| Compound | Symmetry | Method | ρλ along the most favorable axis [×10⁻¹⁶ Ω m²] |
|---|---|---|---|
| In4 Ni1 Sr1 | #164 | ML-r2SCAN meta-GGA | 14.6 |
| Mo1 Ta2 W4 | #166 | ML-r2SCAN meta-GGA | 10.6 |
| Au6 Co14 Ga4 Pd21 | #8 | ML-r2SCAN meta-GGA | 11.8 |
| Ca1 Ni2 P2 Y1 | #164 | ML-r2SCAN meta-GGA | 14.9 |
| Ac5 Al1 Au10 In8 Sn5 | #193 | ML-r2SCAN meta-GGA | 19.1 |
| C4 S2 Sn2 Ta1 V7 | #187 | ML-r2SCAN meta-GGA | 11.5 |
| Eu2Ir7ZnP3 | P2/c | ML-r2SCAN meta-GGA | 18.3 |
| Cu2 Ge3 Pd13 V1 | #139 | ML-r2SCAN meta-GGA | 17.0 |